Machine-learning estimates, not calculations

compound, space group, case, theory, result
diamond cubic Si, -, native Si interstitial neighboring N on a lattice site, ML-HSE06, pair binding energy for N_{Si}^{-} + Si_{i}^{0} → (N_{Si}-Si_{i})^{-} (positive means attraction) 3.81 eV
HfO2, Pca21, Ca on Hf's site next to Ta on Hf's site, ML-HSE06, pair binding energy for Ca_{Hf}^{0} + Ta_{Hf}^{+} → (Ca_{Hf}-Ta_{Hf})^{+} (positive means attraction) 0.29 eV
zinc-blende GaAs, F-43m, Si on As's site next to Sr on Ga's site, ML-HSE06, pair binding energy for Si_{As}^{-} + Sr_{Ga}^{-} → (Si_{As}-Sr_{Ga})^{2-} (positive means attraction) -0.55 eV
monoclinic ordered Hf0.5Zr0.5O2, Pc, "H interstitial neighboring Mg at the Hf position, atomically ordered alloy", surrogate HSE06, pair binding energy for Mg_{Hf}^{+} + H_{i}^{+} → (Mg_{Hf}-H_{i})^{2+} (positive means attraction) 0.37 eV